Estimates for ideal, clean interfaces

AgMg(110) on SiO2(111) (α-cristobalite structure) by ML-predicted r2SCAN+rVV10 (remark: this method failed a lab check: a work of adhesion's change between two substrates) -> reversible work per unit area to separate the interface into two free surfaces 0.9 J m-2
bcc Nb(100) on hexagonal YB2(10-11) by ML-predicted r2SCAN+rVV10 -> work per unit area to separate the interface into two free surfaces 3.5 J m-2